Approximate values from a learned model for possibly hypothetical materials (not first-principles results)

NaK(NO3)2 in C2/c was studied in ML-DFT-HSE06, where its predicted band gap including spin-orbit coupling equals 5.19 eV.
Within ML-DFT-r2SCAN, SnOsPd in R-3m is found to have a predicted band gap including spin-orbit coupling of 0.00 eV.
Within ML-DFT-HSE06, C22H28N6O8Zn in P-1 is found to have a predicted band gap including spin-orbit coupling of 3.50 eV.
Within ML-DFT-r2SCAN, AcTaO4 in P21/c is found to have a predicted band gap including spin-orbit coupling of 4.05 eV.
BTaO4 in I41/a was studied in ML-DFT-r2SCAN, where its predicted band gap including spin-orbit coupling equals 3.90 eV.
Mg2Cr3Sn in C222 was studied in ML-DFT-r2SCAN, where its predicted band gap including spin-orbit coupling equals 0.00 eV.
Cu4NiPd4O11 in P-4m2 was studied in ML-r²SCAN+U, where its predicted band gap including spin-orbit coupling equals 0.01 eV.
boron arsenate in P2/c was studied in ML-DFT-HSE06, where its predicted band gap including spin-orbit coupling equals 5.70 eV.
Within ML-DFT-r2SCAN, Rh2ZnGa3 in Pmc21 is found to have a predicted band gap including spin-orbit coupling of 0.00 eV.
Ca2Sn3O8 in P63mc was studied in ML-DFT-HSE06, where its predicted band gap including spin-orbit coupling equals 3.92 eV.
Zn2InGa3Se8 in P1 was studied in ML-DFT-HSE06, where its predicted band gap including spin-orbit coupling equals 2.16 eV.
Within ML-DFT-r2SCAN, Hf6TaZn6PdRh5 in I4/mmm is found to have a predicted band gap including spin-orbit coupling of 0.00 eV.
Sn2GeS6 in I212121 was studied in ML-DFT-HSE06, where its predicted band gap including spin-orbit coupling equals 2.81 eV.
SrInON in Pca21 was studied in ML-DFT-HSE06, where its predicted band gap including spin-orbit coupling equals 1.87 eV.
Nb2ZnIr9 in P4/mmm was studied in ML-DFT-r2SCAN, where its predicted band gap including spin-orbit coupling equals 0.00 eV.
Within ML-r²SCAN+U, SrBi2O4 in C2/c is found to have a predicted band gap including spin-orbit coupling of 3.14 eV.